Q: What does ML-r2SCAN+U give for Rb4NiWO6 [C2, monoclinic]?
A: The volume is 18.0 Å^3/atom.